Calculated results with some random noise added

monoclinic ZrO2 (P21/c), F on O's site next to Nb on Zr's site
functional: approximate HSE06
stabilization energy of the pair in F_O(+1) + Nb_Zr(+1) → F_O–Nb_Zr(+2): -0.12 eV

alpha-GaN, Mg_Ga-Mg_Ga pair
functional: approximate HSE06
binding energy at E_F = the conduction band's bottom: -0.33 eV

monoclinic HfO2, V_Hf vacancy beside tungsten on the hafnium site
functional: approximate HSE06
remark: W_Hf–v_Hf(-4) may not be converged; W_Hf–v_Hf can rearrange into a lower defect
energy of the -3/-4 transition above the valence band top: 4.59 eV

wurtzite ZnO (P63mc), Li_Zn-Si_Zn complex
functional: approximate HSE06
remark: a level of Li_Zn(0) may be missing; Li_Zn probably holds its hole too weakly here
pair binding energy for a Fermi level at the valence band's top: 1.01 eV